Estimates for ideal, clean interfaces

Q: What does ML-r2SCAN+rVV10 give for Fd-3m SrPd2(111) on Pm-3m LaZn(111)?
A: The work of separation is 2.45 J/m².

Task: estimate the ML-r2SCAN+rVV10 result for the cubic YH2(110)/orthorhombic Rb2PtS2(013) interface (remark: this method failed a lab check: work of separation).
Answer: work of separation 1 J/m²

Task: estimate the ML-r2SCAN+rVV10 result for the rhombohedral CuRhO2(10-14)/rhombohedral RbErO2(0001) interface.
Answer: work of separation 0.76 J/m²

Q: What does ML-r2SCAN+rVV10 give for the cubic LaH2(111)/hexagonal TaSi2(0001) interface?
A: The work of separation is 2.31 J/m².

Task: estimate the ML-r2SCAN+rVV10 result for the orthorhombic NbB(010)/TaN(11-20) [P-6m2] interface.
Answer: work of separation 4 J/m²

Q: What does ML-r2SCAN+rVV10 give for the TiSi2(021) [Cmcm]/cubic PrCd(110) interface?
A: The work of separation is 2.32 J/m².

Task: estimate the ML-r2SCAN+rVV10 result for I4/mcm Zr2Ni(211) on Fm-3m PbTe(110) (remark: this method failed a lab check: work of separation).
Answer: work of separation 1.84 J/m²

Q: What does ML-r2SCAN+rVV10 give for Pnma SrZrO3(101) on Fm-3m Li2S(110)?
A: The work of separation is 1.21 J/m².

Q: What does ML-r2SCAN+rVV10 give for the tetragonal Hf5Te4(100)/tetragonal In(001) interface?
A: The work of separation is 1.13 J/m².

Task: estimate the ML-r2SCAN+rVV10 result for the orthorhombic TaVO5(101)/orthorhombic BaSiO3(001) interface.
Answer: work of separation 0.39 J/m²

Q: What does ML-r2SCAN+rVV10 give for the cubic Au(100)/hexagonal AlB2(0001) interface?
A: The work of separation is 3.28 J/m².

Q: What does ML-r2SCAN+rVV10 give for Pm-3n Nb3Sn(100) on Pm-3m Cu3Au(100)?
A: The work of separation is 3.62 J/m².

Task: estimate the ML-r2SCAN+rVV10 result for Pm-3m ScPt(110) on Fm-3m PtIn2(111).
Answer: work of separation 1.86 J/m²

Task: estimate the ML-r2SCAN+rVV10 result for the cubic Cu(110)/orthorhombic SrRuO3(010) interface.
Answer: work of separation 2.33 J/m²

Task: estimate the ML-r2SCAN+rVV10 result for I4/mmm TiAl3(001) on Pm-3m TaIr3(100).
Answer: work of separation 6.55 J/m²

Task: estimate the ML-r2SCAN+rVV10 result for the cubic TbHg(111)/cubic Rh(111) interface.
Answer: work of separation 3.77 J/m²

Task: estimate the ML-r2SCAN+rVV10 result for the hexagonal Pr(0001)/tetragonal MnGa(001) interface.
Answer: work of separation 2.61 J/m²

Q: What does ML-r2SCAN+rVV10 give for P42/mnm MoO2(100) on P21 Te2O5(100) (remark: this method failed a lab check: work of separation)?
A: The work of separation is 1.67 J/m².

Q: What does ML-r2SCAN+rVV10 give for the cubic Nb(110)/cubic LaSn3(111) interface?
A: The work of separation is 2.65 J/m².

Q: What does ML-r2SCAN+rVV10 give for Pnma SrNbO3(100) on Pm-3m SrTiO3(110) (remark: this method failed a lab check: work of separation)?
A: The work of separation is 3.11 J/m².

Q: What does ML-r2SCAN+rVV10 give for Co(0001) in contact with B2O3(01−11) (remark: this method failed a lab check: a work of adhesion's change between two substrates)?
A: The work of separation is 0.57 J/m².

Task: estimate the ML-r2SCAN+rVV10 result for F-43m GaSb(110) on Fd-3m ZnRh2O4(110).
Answer: work of separation 2.12 J/m²

Task: estimate the ML-r2SCAN+rVV10 result for the monoclinic Ta6S(10-1)/tetragonal NiSi3P4(102) interface (remark: this method failed a lab check: work of separation).
Answer: work of separation 2.74 J/m²

Task: estimate the ML-r2SCAN+rVV10 result for the cubic NiAl(110)/cubic LaSe(100) interface.
Answer: work of separation 1.59 J/m²